monolayer WS$_{2}$ supported on Cd(10$\bar{1}$0)
functional: ML-r2SCAN+rVV10
work of adhesion W$_{adh}$ for rigid separation: 0.40 J m-2

SrMnGaF$_{7}$ [C2/c]
functional: ML-hybrid DFT (HSE06)
ε$_{inf}$: 2.18

monolayer α-In$_{2}$Se$_{3}$ (octahedral In down) supported on Sb(0001)
functional: ML-r2SCAN+rVV10 with HSE06 band edges
remark: this method failed a lab check
n-type Schottky barrier: -0.39 eV

NaSbO3/Sr0.5Pb0.5SnO3 on SrSnO3(001)
functional: an ML model of a dielectric-dependent hybrid with spin–orbit coupling
remark: this method failed a lab check
CBM of Sr$_{0.5}$Pb$_{0.5}$SnO$_{3}$ relative to NaSbO$_{3}$: 1.55 eV

Tm$_{3}$Zr$_{6}$Al$_{7}$Co$_{4}$Ni$_{5}$ [P$\bar{1}$]
functional: ML-DFT (r2SCAN)
plasma energy ħω_p: 1.92 eV

Y2Pt5Ge3 [Ibam]
functional: ML-DFT (r2SCAN)
ΔE$_{f}$: -0.96 eV/atom

glassy La–Si–O–N (22.6 at.% La, 17.1 at.% Si, 44.6 at.% O and 15.7 at.% N)
functional: an ML model of a learned potential
mass density: 5.07 g/cm^3

Zr$_{4}$P$_{5}$ [Cmcm], (100) slab
functional: ML-DFT (r2SCAN)
workfunction: 4.38 eV